In5Ag6Bi6Te5PtAu3 [Cmcm]
functional: ML-r2SCAN+rVV10
rigidity modulus: 19.9 GPa

cubic NV [Fm-3m]
functional: ML-r2SCAN, quasi-harmonic to first order
mean linear thermal expansion coefficient at 300 K from r2SCAN: 7.2 10⁻⁶/K

orthorhombic Au₂BaS₄Sn [C222₁], Au_{Ba}
functional: ML-r2SCAN+rVV10 with HSE06 band edges
remark: further charges may be stable
transition level ε(-/0) measured from the VBM: 0.14 eV

rhombohedral Ca₃Cd₂O₅ [R-3m], (11-23) face, from the bulk band edges
functional: ML-r2SCAN
valence band maximum below the vacuum level: 4.67 eV